SrHf₀.₂₅Ge₀.₇₅O₃/PbHf₀.₂₅Ge₀.₇₅O₃ heterojunction, strained to BiLuO₃ (001) by an ML model of a dielectric-dependent hybrid + SOC (remark: this method failed a lab check) => band offset VBM(first layer) − VBM(second layer) -0.58 eV